Estimates for ideal, clean interfaces

Crystal  Method  Remark  Interface separation energy [J/m2]
zircon-type NbBO<sub>4</sub>(110) covered by D03 LaMg<sub>3</sub>(111)  estimated r²SCAN+rVV10  this method failed a lab check: work of separation  2.34
tetragonal Ba<sub>2</sub>ZrO<sub>4</sub>(001) covered by tetragonal V<sub>3</sub>B<sub>2</sub>(201)  estimated r²SCAN+rVV10  this method failed a lab check: work of separation  1.15
Fm-3m Ac(100) on Cmcm YSi(001)  estimated r²SCAN+rVV10  -  1.66
TiSi<sub>2</sub>(010) (Cmcm) covered by cubic Mo<sub>3</sub>Ge(100)  estimated r²SCAN+rVV10  -  4.63